These calculated values have been blurred a little, so none is exact

polar orthorhombic hafnia [Pca21], Al_Hf-Al_Hf pair
functional: approximate DFT-HSE06
remark: the host may rearrange around Al_Hf–Al_Hf(0)
(−2/0) defect level above the top of the valence band: 1.61 eV

ordered Hf0.5Zr0.5O2 [Pc], F_O-Sc_Hf pair, ordered alloy structure
functional: approximate DFT-HSE06
(0/+1) defect level above the top of the valence band: 0.43 eV